The numbers that follow are not calculations or measurements: all are machine-learned estimates of what the specified method would give. Some random noise has been added.

The ML-HSE06 result for the pair binding energy of Ge with one Ni atom in place of a host Ge atom sitting right next to a substitutional Be atom (remark: all defects neutral) is about 0.14 eV.
Estimated defect-defect binding energy for S substituting for Si adjacent to the Y-on-Si substitution in SiGe, ordered as zinc blende (the real alloy is random) (remark: all defects neutral) (ML-HSE06): 1.2 eV.
Note on the Li interstitial bound to the In3V cluster in Si (remark: all defects neutral): incremental interstitial binding energy with ML-HSE06 is 0.7 eV.
The ML-HSE06 data give the binding energy (cost of moving the two defects far apart, all species neutral) for a defect pair in germanium with the Mn interstitial next to C at an interstitial site as 2.4 eV.
Method: ML-HSE06; property: pair binding energy; structure: an extra Hf atom between lattice sites and one Al atom in place of a host Ge atom side by side in SiGe, ordered as zinc blende (the real alloy is random) (remark: all defects neutral); value: 1.4 eV.
Entry for an extra Cl atom between lattice sites held at a single B3V defect in Ge (Fd-3m): ML-HSE06 incremental binding energy (separate cluster and interstitial minus the combined complex, all neutral) = 4.1 eV.
Applied to interstitial C next to a substitutional O atom in germanium (remark: all defects neutral), ML-HSE06 gives the pair binding energy as 3.0 eV.
As for the complex formed when an interstitial N atom joins the Mg4V complex in germanium, the trapping energy (energy released when the neutral cluster binds one more neutral interstitial) with ML-HSE06 comes out at 4.8 eV.
The short answer is that the ML-HSE06 pair binding strength (energy by which the neutral pair lies below its separate neutral constituents) for Ge (Fd-3m) with the Cl interstitial sitting right next to a single Mn interstitial is 0.5 eV.
In the ML-HSE06 description of a complex of Ga at a site normally held by Si and one Na atom in place of a host Si atom at nearest-neighbour separation in SiGe, the defect-pair binding energy (all species neutral, positive for attraction) is 0.4 eV.
With the ML-HSE06 functional, the pair binding strength (energy by which the neutral pair lies below its separate neutral constituents) for the F interstitial and a single Sr atom replacing Ge side by side in germanium works out to about 1.9 eV.
The entry for the nearest-neighbour pair of Ti on a host lattice site and substitutional La in silicon records the ML-HSE06 pairing energy (isolated neutral defects minus neutral pair, positive if bound) as 2.97 eV.
The ML-HSE06 functional places the pair binding energy (energy of the isolated neutral defects minus that of the neutral pair) for the nearest-neighbour configuration of Nb occupying one Ge site and substitutional Pd in Ge (Fd-3m) at about 1.9 eV.
The pairing energy (isolated neutral defects minus neutral pair, positive if bound) for a complex of substitutional As on the Ge site and substitutional Ba on the Ge site at nearest-neighbour separation in SiGe (F-43m), according to ML-HSE06, is 1.09 eV.
